Learned estimates of DFT results for real and hypothetical materials (not first-principles results):

ML-HSE run on CuP2Se in Pbca, N atom occupying a Se lattice site (remark: further charges may be stable) finished: acceptor ionization energy (-/0) = 0.46 eV
ML-r2SCAN+rVV10 run on amorphous Ge12Sb36Te52 (remark: a learned potential made the glass) finished: Young's modulus = 22.4 GPa